| formula | functional | remark | work of separation [J/m²] |
|---|---|---|---|
| rutile-type IrO₂(100)/orthorhombic TiSi(110) | ML-r2SCAN+rVV10 | this method failed a lab check | 4.2 |
| body-centered cubic Na(110)/cubic CdTe(110) | ML-r2SCAN+rVV10 | this method failed a lab check | 0.9 |
| Pbcm PbO(100) on P-6m2 WC(10-10) | ML-r2SCAN+rVV10 | this method failed a lab check | 0.5 |
| trigonal Ti₂O(0001)/trigonal SiO₂(011̄1) | ML-r2SCAN+rVV10 | this method failed a lab check | 2.9 |